Predictions of a model fitted to DFT:

We ran ML-r²SCAN+rVV10 with HSE06 band edges on the ZrSiS/1L SnSe junction (remark: this method failed a lab check) and found that its n-type Schottky barrier height is 1.33 eV. We ran ML-r²SCAN+rVV10 with HSE06 band edges on the TaC(100)/1L InSe junction (remark: this method failed a lab check) and found that its n-type Schottky barrier height is -0.01 eV. When the Ti<sub>2</sub>CCl<sub>2</sub>/1L TiS<sub>3</sub> junction is calculated with ML-r²SCAN+rVV10 with HSE06 band edges (remark: this method failed a lab check), the n-type Schottky barrier height is 0.33 eV. We ran ML-r²SCAN+rVV10 with HSE06 band edges on the HfSiS/1L GaSe junction (remark: this method failed a lab check) and found that its n-type Schottky barrier height is 1.40 eV. We ran ML-r²SCAN+rVV10 with HSE06 band edges on monolayer SnSe on Sn(100) (remark: this method failed a lab check) and found that its n-type Schottky barrier height is 0.72 eV. When the Cu<sub>3</sub>Au(111)/1L MoS<sub>2</sub> junction is calculated with ML-r²SCAN+rVV10 with HSE06 band edges (remark: this method failed a lab check), the n-type Schottky barrier height is 0.50 eV. When the Al(100)/1L BiOCl junction is calculated with ML-r²SCAN+rVV10 with HSE06 band edges (remark: this method failed a lab check), the n-type Schottky barrier height is -0.20 eV. When monolayer BiOCl on AuAl2(111) is calculated with ML-r²SCAN+rVV10 with HSE06 band edges (remark: this method failed a lab check), the n-type Schottky barrier height is -0.37 eV. We ran ML-r²SCAN+rVV10 with HSE06 band edges on monolayer WSi2N4 on TaSe2 (remark: this method failed a lab check) and found that its n-type Schottky barrier height is 2.33 eV. When the Au(100)/1L α-In<sub>2</sub>Se<sub>3</sub> (octahedral In down) junction is calculated with ML-r²SCAN+rVV10 with HSE06 band edges (remark: this method failed a lab check), the n-type Schottky barrier height is -0.44 eV. We ran ML-r²SCAN+rVV10 with HSE06 band edges on the RhTe<sub>2</sub>/1L PtS<sub>2</sub> junction (remark: this method failed a lab check) and found that its n-type Schottky barrier height is 0.88 eV. When the PtTe<sub>2</sub>/1L WSSe (S side down) junction is calculated with ML-r²SCAN+rVV10 with HSE06 band edges (remark: this method failed a lab check), the n-type Schottky barrier height is 0.44 eV. We ran ML-r²SCAN+rVV10 with HSE06 band edges on the In(101)/1L ZrS<sub>2</sub> junction (remark: this method failed a lab check) and found that its n-type Schottky barrier height is 0.28 eV. We ran ML-r²SCAN+rVV10 with HSE06 band edges on monolayer h-BN on Mo(110) (remark: this method failed a lab check) and found that its n-type Schottky barrier height is 2.07 eV. When the Al(100)/1L PtS<sub>2</sub> junction is calculated with ML-r²SCAN+rVV10 with HSE06 band edges (remark: this method failed a lab check), the n-type Schottky barrier height is 1.09 eV. When the Sb(01-12)/1L PdS<sub>2</sub> junction is calculated with ML-r²SCAN+rVV10 with HSE06 band edges (remark: this method failed a lab check), the n-type Schottky barrier height is 0.48 eV. We ran ML-r²SCAN+rVV10 with HSE06 band edges on the Pt(100)/1L MoSi<sub>2</sub>N<sub>4</sub> junction (remark: this method failed a lab check) and found that its n-type Schottky barrier height is 1.31 eV. We ran ML-r²SCAN+rVV10 with HSE06 band edges on the NiSi<sub>2</sub>(110)/1L Sb<sub>2</sub>Te<sub>3</sub> junction (remark: this method failed a lab check) and found that its n-type Schottky barrier height is -0.12 eV. We ran ML-r²SCAN+rVV10 with HSE06 band edges on monolayer MoSSe (S side down) on Td-MoTe2 (remark: this method failed a lab check) and found that its n-type Schottky barrier height is 0.42 eV. When the PdTe<sub>2</sub>/1L GeS junction is calculated with ML-r²SCAN+rVV10 with HSE06 band edges (remark: this method failed a lab check), the n-type Schottky barrier height is 1.44 eV. When the Pd(110)/1L ZrS<sub>2</sub> junction is calculated with ML-r²SCAN+rVV10 with HSE06 band edges (remark: this method failed a lab check), the n-type Schottky barrier height is 0.61 eV. When monolayer phosphorene on ZrSiS is calculated with ML-r²SCAN+rVV10 with HSE06 band edges (remark: this method failed a lab check), the n-type Schottky barrier height is 0.85 eV. When monolayer α-In2Se3 (tetrahedral In down) on W(100) is calculated with ML-r²SCAN+rVV10 with HSE06 band edges (remark: this method failed a lab check), the n-type Schottky barrier height is 0.40 eV. We ran ML-r²SCAN+rVV10 with HSE06 band edges on the V(110)/1L h-BN junction (remark: this method failed a lab check) and found that its n-type Schottky barrier height is 1.95 eV.